Estimates, from a fitted model

Columns: ML-estimated band gap [eV]; ML-estimated fusion temperature [K]
Al0.29Ga0.71As 1.80 1500
ZnSiCu1.6Ag0.4S4 (I-4) 3.02 1300
CsSmMgSe3 2.73 1500
Ga3As0.6Sb0.4P2 1.78 1400
BaH3MnN3 1.70 910
KIn(GeSe3)2 2.19 910
MgS2 (C2/m) 3.39 1300
ZrAgBiS4 1.30 1300
Cd0.4Mg0.6Te (F-43m) 2.59 1300
Zn0.5Mg0.5SiP2 2.17 1600
RbHgBr3 3.02 610
YAgTeO 1.99 1600
CrGaSe4Tl2 1.15 1000
Ba4HfZr3O12 4.71 2800
CuGa0.9In0.1S2 2.33 1400
Lu2S2.85O0.15 3.00 1900
Cs2P2O6 (Immm) 7.27 980
BaSiHgS4 3.36 1200
Sr3V2O7.9S0.1 3.68 1900
CuNd9(Cd2Se9)2 1.73 1600
CrAg(GeS3)2 1.46 1100
Cu7Sc6Al1.2Ga0.8O19 2.36 1800
ordered Ba0.5Sr0.5S 3.96 2200
CsLa3SnS7 2.71 1600